Formula, Symmetry, Functional, Root-mean-square Fermi velocity [×10⁵ m/s]
TiFeNiGe, F-43m, ML-r2SCAN, 2.94
ZnAu8, "Immm, No. 71", ML-r2SCAN, 11.8
Sn3Am5At, "P63/mcm, No. 193", ML-r2SCAN, 1.31
Au2Pt3Ga21YbLa10, "I-4m2, No. 119", ML-r2SCAN, 2.75
HfPt8Mg2, C2/m, ML-r2SCAN, 2.86
MgSn9In2, P4/mmm, ML-r2SCAN, 11.1
Zn7Cu2La3, "Cmcm, No. 63", ML-r2SCAN, 3.35
FeCo6Pt3, C2/m, ML-r2SCAN, 4.20
InPd2Sr2, "C2/m, No. 12", ML-r2SCAN, 4.50
Pd3OsZn6Sc6, "P-3m1, No. 164", ML-r2SCAN, 3.24
CrMn2, P-3m1, ML-r2SCAN, 4.07
Mn2NaK3Cl9, "P-3m1, No. 164", ML-r²SCAN+U+rVV10, 2.22
Au4Rh2Bi3, P4mm, ML-r2SCAN, 5.41
SrMg4In8, I4/mmm, ML-r2SCAN, 9.3
Li2Pt2LaCa, "P-3m1, No. 164", ML-r2SCAN, 5.04
Ca2Cu3Sb4, Fmmm, ML-r2SCAN, 6.03
Ir5Pt2Cu2, "C2/m, No. 12", ML-r2SCAN, 3.15
Au7Mo9Al13Ti28, "P4/mmm, No. 123", ML-r2SCAN, 1.99
AgLa2TeGe2, "P3m1, No. 156", ML-r2SCAN, 3.66
Rh5Bi2, C2/m, ML-r2SCAN, 2.66
AlCaSr3, "C2/m, No. 12", ML-r2SCAN, 2.80
Rh2TaMg, "Pmmm, No. 47", ML-r2SCAN, 4.74
Ni12Tb2As7, "C2, No. 5", ML-r2SCAN, 2.00
Zr2Sc4Bi5P5, I4/mmm, ML-r2SCAN, 7.01